Values estimated by a neural network for known or invented materials.

Calculations on C$_{15}$H$_8$N$_2$OS in P2$_1$ with ML-r2SCAN, quasi-harmonic to first order yield a direction-averaged linear expansion coefficient α$_L$(300 K) computed with the r2SCAN functional of 20 ×10⁻⁶ K⁻¹.

With ML-r2SCAN, quasi-harmonic to first order, we obtain for CuFe$_8$Ge$_8$Ni$_7$ in R$\bar{3}$m a direction-averaged linear expansion coefficient α$_L$(300 K) computed with the r2SCAN functional of 15 ×10⁻⁶ K⁻¹.

Calculations on CaCo$_2$Ge$_2$ in I4/mmm with ML-r2SCAN, quasi-harmonic to first order yield a direction-averaged linear expansion coefficient α$_L$(300 K) computed with the r2SCAN functional of 12 ×10⁻⁶ K⁻¹.

With ML-r2SCAN, quasi-harmonic to first order, we obtain for MgTiN2 in Cm a direction-averaged linear expansion coefficient α$_L$(300 K) computed with the r2SCAN functional of 8 ×10⁻⁶ K⁻¹.

With ML-r2SCAN, quasi-harmonic to first order, we obtain for MoN$_5$Th$_4$ in R$\bar{3}$m a direction-averaged linear expansion coefficient α$_L$(300 K) computed with the r2SCAN functional of 7 ×10⁻⁶ K⁻¹.

With ML-r2SCAN+rVV10, we obtain for Cd$_3$Mg$_3$S$_2$Te$_4$ in P$\bar{4}$m2 a direction-averaged coefficient of linear thermal expansion (CLTE) at 300 K of 5 ×10⁻⁶ K⁻¹.

Calculations on Al$_2$BaS$_4$ in I$\bar{4}$ with ML-r2SCAN+rVV10, quasi-harmonic to first order yield a direction-averaged linear expansion coefficient α$_L$(300 K) computed with the r2SCAN functional of 11 ×10⁻⁶ K⁻¹.

Calculations on Zr3TiN4 in R-3m with ML-r²SCAN yield a direction-averaged coefficient of linear thermal expansion (CLTE) at 300 K of 7 ×10⁻⁶ K⁻¹.

Calculations on Ta4WC5 in I4/m with ML-r2SCAN, quasi-harmonic to first order yield a direction-averaged linear expansion coefficient α$_L$(300 K) computed with the r2SCAN functional of 6 ×10⁻⁶ K⁻¹.

With ML-r²SCAN, we obtain for CoPt$_3$ in Pm$\bar{3}$m a direction-averaged coefficient of linear thermal expansion (CLTE) at 300 K of 10 ×10⁻⁶ K⁻¹.

With ML-r2SCAN, quasi-harmonic to first order, we obtain for AgCs$_2$F$_6$Tl in Fm$\bar{3}$m a direction-averaged linear expansion coefficient α$_L$(300 K) computed with the r2SCAN functional of 19 ×10⁻⁶ K⁻¹.

Calculations on SrCa7Al2Fe14S4O28 in P-1 with ML-r2SCAN, quasi-harmonic to first order yield a direction-averaged linear expansion coefficient α$_L$(300 K) computed with the r2SCAN functional of 7 ×10⁻⁶ K⁻¹.